Estimates, from a fitted model

For each compound: ML-estimated high-frequency dielectric constant; ML-estimated room-temperature thermal conductivity [W m⁻¹ K⁻¹]
Ga2CaB2O7 is 2.9, 4.13
InSI is 5.4, 1.25
Si(SnO2)2 is 4.3, 2.79
HgEuGeS4 is 5.8, 1.06
Hg3Ag6Cr2MgS10 is 7.7, 0.323
Mg2EuAs2 is 8, 4.72
ZnCsBr3 is 3.0, 0.445
Cu0.32Fe0.68O is 7.6, 6.0
CuLu2O4 is 5.8, 6.1